Rough figures, taken from calculations and perturbed at random

Within approximate DFT-HSE06, the F$_\text{O}$–Ge$_\text{Ga}$ pair in monoclinic Ga$_2$O$_3$ is found to have a transition level above valence band (+2/0) of 3.5 eV. C on O's site next to a vacancy of O in monoclinic HfO2 (P21/c) was studied in approximate DFT-HSE06, where its binding energy (positive if they attract) (C_O(-2) + v_O(0) → C_O–v_O(-2)) equals 0.64 eV.